1. CrO3 [P63]: ML-r2SCAN meta-GGA highest electromechanical coupling constant K² (thickness mode) 8.62 %